At the ML-r²SCAN+rVV10 level, Ag$_{47}$InS$_{24}$ in Amm2 shows an electron effective mass of 0.33 m_e.

According to ML-r²SCAN+rVV10, AgMg$_{2}$InS$_{4}$ in I-42m has a shear modulus of 17.2 GPa.

At the ML-r²SCAN+rVV10 level, a tetragonal CdZnTe$_{2}$(100) [zincblende (110)]/hexagonal BeO(11-20) junction (remark: this method failed a lab check) shows a work of separation of 0.25 J/m².

At the ML-r²SCAN+rVV10 level, PbAu2O5 in Imma shows an estimated band gap of 0.46 eV.

At the ML-HSE level, Zn on Zr's site in Zr3Sn2Se8 in C2/m (remark: further charges may be stable) shows a transition level above valence band (0/-1) of 0.02 eV.

At the ML-HSE level, InNbO$_{4}$(010) surface in C2/c (from the bulk band edges) shows an ionization potential of 8.43 eV.

At the ML model of a dielectric-dependent hybrid + spin-orbit coupling level, β-(In$_{0.125}$Ga$_{0.875}$)$_{2}$O$_{3}$/β-(Al$_{0.625}$Ga$_{0.375}$)$_{2}$O$_{3}$ on β-AlGaO$_{3}$(010) (remark: this method failed a lab check) shows a hole barrier from the first layer into the second of 0.09 eV.

According to ML-r²SCAN, SrCa$_{3}$SnSi(30-1) surface in P2$_{1}$/m has an adsorption energy of H by r2SCAN of -0.63 eV.